Formula & Space group & Case & Functional & Remark & Result \\
\hline
cubic HfW₂(100)/tetragonal Ti₅Si₄(001) stack & - & - & ML-r2SCAN+rVV10 & this method failed a lab check & ideal work of separation (W_sep) 5.05 J/m2 \\
interface between Rh₂P and c-BN(001) & - & - & ML-r²SCAN & - & interfacial energy per unit area (γ_int) 4.62 J/m2 \\
orthorhombic CaBr₂(110) deposited on tetragonal Rb₂CaH₄(001), lattice match 2 & - & - & ML-r2SCAN+rVV10 with HSE06 band edges & - & E_v(CaBr₂) - E_v(Rb₂CaH₄) -2.87 eV \\
Au2 Hg1 Th2 & P4/mbm, no. 127 & - & ML-r²SCAN & - & modulus of rigidity (G) 29.6 GPa \\
Pmn21 Ag3AsS4(010) on I41md NbP(001) & - & - & ML-r2SCAN+rVV10 & this method failed a lab check & ideal work of separation (W_sep) 3.20 J/m2 \\
C3 W1 & R3̄m, no. 166 & - & ML-GGA-PBEsol & - & estimated band gap 0.00 eV \\
In2 Mg1 S4 & Fd3̄m, no. 227 & carriers: electrons & ML-HSE06 with spin-orbit coupling where it matters, over all directions & - & effective mass of electrons 0.35 m_0 \\
Sr7Ni7AgF30 & P-1 & - & ML-r²SCAN & - & effective mass of electrons 13.4 m_0 \\
AlCO2N & C2/c & - & ML-r²SCAN & - & valence-band hole effective mass 1.74 m_0 \\
B2 LiTl(100)/tetragonal K₂HgO₂(001) Schottky contact & - & - & ML-r2SCAN+rVV10 with HSE06 band edges & this method failed a lab check & n-type Schottky barrier 0.88 eV \\
Li3 Na1 O2 & Ia3̄, no. 206 & - & ML-r²SCAN & - & effective mass of electrons 0.53 m_0 \\
crystalline WAlN₂/HfO₂, with 2 O/nm² at the interface & - & - & ML-r²SCAN & a learned potential made the glass; this method failed a lab check & eWF 4.24 eV \\
CuSi/ZrO₂ & - & - & ML-r²SCAN & a learned potential made the glass; this method failed a lab check & eWF 4.04 eV \\
Br1 Cl3 F4 In2 Rb2 & Pccm, no. 49 & - & ML-r2SCAN+rVV10 & - & formation energy -2.31 eV atom⁻¹ \\
PdSe₂ monolayer in contact with ZrSiTe & - & - & ML-r2SCAN+rVV10 with HSE06 band edges & this method failed a lab check & n-type Schottky barrier 1.24 eV \\
Cu2 Mn13 Pt42 Si3 & P4/mmm, no. 123 & - & ML-r2SCAN, quasi-harmonic to first order & - & r2SCAN-calculated average linear thermal expansivity at T = 300 K 9.6 ppm/K \\